Properties predicted by machine learning for real and hypothetical materials (not calculations)

We ran ML-r2SCAN+rVV10 on CoSi$_{2}$(111) on a HfO$_{2}$(001) (Pbca) substrate (remark: this method failed a lab check) and found that its work of separation is 1.62 J/m². When tin on the oxygen site in calcium metastannate (space group Cmcm, #63) (growth conditions most conducive to defect formation) is calculated with ML-r2SCAN with HSE06 band edges (remark: further charges may be stable), the formation energy with Fermi level in mid gap is 4.17 eV.